# Surrogate-model predictions for real and hypothetical materials (not simulated directly)

ErLuO2(O2) (space group Cm), 300 K / ML-DFT (r2SCAN) / median speed (heat carriers): 2.76 km/s
YGaO2S (space group Cmcm), 300 K / ML-DFT (r2SCAN) / median speed (heat carriers): 3.22 km/s
Sr3Fe3SbP2O14 (space group P321), at 300 K / ML-r²SCAN+U / median speed (heat carriers): 2.00 km/s
OTeI (space group C2/m), 300 K / ML-r²SCAN+rVV10 / median speed (heat carriers): 1.72 km/s
ZnAl10O16 (space group R3m), at 300 K / ML-DFT (r2SCAN) / median speed (heat carriers): 5.40 km/s
FeGaAl2O6 (space group C2/c), 300 K / ML-DFT (r2SCAN) / median speed (heat carriers): 4.40 km/s
C32H30CoN2O10 (space group P-1), at 300 K / ML-r²SCAN+rVV10 / median speed (heat carriers): 2.62 km/s
BaSr3O4 (space group Cmmm), 300 K / ML-r²SCAN+rVV10 / median speed (heat carriers): 2.83 km/s
InMoO4 (space group P21/c), 300 K / ML-r²SCAN+U / median speed (heat carriers): 3.00 km/s
ZnMnGa4O8 (space group Cm), 300 K / ML-r²SCAN+rVV10 / median speed (heat carriers): 3.38 km/s
Mg5O4Se (space group R3m), 300 K / ML-r²SCAN+rVV10 / median speed (heat carriers): 3.58 km/s
BaV3O8 (space group P-1), 300 K / ML-r²SCAN+U / median speed (heat carriers): 2.41 km/s
Be2Ge2As3P (space group C2), 300 K / ML-DFT (r2SCAN) / median speed (heat carriers): 3.05 km/s
Be7Sn2HgTe8S2 (space group P-1), 300 K / ML-r²SCAN+rVV10 / median speed (heat carriers): 1.66 km/s
Mn2GaCrS4 (space group P-3m1), at 300 K / ML-DFT (r2SCAN) / median speed (heat carriers): 2.43 km/s
SrCdSe2 (space group Pnma), 300 K / ML-DFT (r2SCAN) / median speed (heat carriers): 1.54 km/s